ML-r2SCAN+rVV10 predicts that the (010) surface of K12ZnCd3Hg2Te6 [P1] has a γ$_{surf}$ of 0.28 J m-2.
ML-r2SCAN gives the aluminum–calcium anti-site defect pair in LaCa$_2$Al$_{20}$ [Fd$\bar{3}$m] (charge: 0) a site-exchange energy for two neighboring atoms of 1.73 eV.
ML-r2SCAN+U gives Sc3Mn2Se2O14 [R3] (remark: without LO-TO splitting) a highest optical phonon frequency at Γ of 783 1/cm.
ML-r2SCAN, quasi-harmonic to first order gives Y$_3$Hf$_2$Ge$_2$Au [Cc] an average linear CTE at 300 K (r2SCAN) of 9.7 ppm/°C.
ML-r2SCAN+rVV10 gives AlAs$_3$Se$_6$ [Cmc2$_1$] an effective mass of holes of 1.14 m_e.
ML-r2SCAN+rVV10 with HSE06 band edges gives a Se$_{Al}$ center in Ag$_2$Al$_2$SSe$_3$ [R32] (in the growth that favours it most) (remark: further charges may be stable) an E$_{form}$ (E$_F$ at midgap) of 1.80 eV.
ML-r2SCAN gives Hf$_3$Al(0001) surface [P6$_3$/mmc] a γ$_{surf}$ of 2.01 J m-2.
ML-r2SCAN gives Y$_3$Zn$_4$Sn$_4$Rh [Pm$\bar{3}$n] a shear modulus of elasticity of 36.3 GPa.
ML-r2SCAN+D3 gives amorphous Ga$_{69}$Te$_{31}$ (remark: a learned potential made the glass) a ΔE$_f$ of -0.27 eV per atom.
ML-HSE06 gives RbErO$_2$ [R$\bar{3}$m] a clamped-ion dielectric permittivity ε(∞) of 3.33.
ML-r2SCAN gives Zn$_4$MoN$_4$ [P2$_1$/c] a bulk modulus B of 138 GPa.
ML-r2SCAN predicts that Co$_9$Cu$_3$Hg$_{16}$ [Pmma] has a plasma energy ħω_p of 3.29 eV.
ML-r2SCAN+rVV10 predicts that C$_{19}$H$_{14}$N$_4$OS [P$\bar{1}$] has a formation energy per atom of 0.02 eV per atom.
ML-HSE06+SOC predicts that the In$_{0.4375}$Al$_{0.0625}$Ga$_{0.5}$As$_{0.5}$P$_{0.5}$–Ga$_{0.5}$Al$_{0.5}$As heterointerface (substrate: GaAs(110)) (remark: this method failed a lab check) has a conduction band offset (Al$_{0.5}$Ga$_{0.5}$As relative to In$_{0.4375}$Al$_{0.0625}$Ga$_{0.5}$As$_{0.5}$P$_{0.5}$) of 0.33 eV.
ML-r2SCAN+rVV10 with HSE06 band edges gives the CuZn(110)/single-layer ZrS$_3$ junction (remark: this method failed a lab check) an n-type SBH of 0.09 eV.
ML-r2SCAN+rVV10 gives MgF$_2$(110) with a W(110) overlayer (remark: this method failed a lab check) a work of separation (WoS) of 0.74 J m-2.